Output of a DFT surrogate for real and hypothetical materials.

[ML-r2SCAN+U] LiZnNbO4 (space group R3): shear modulus = 22.5 GPa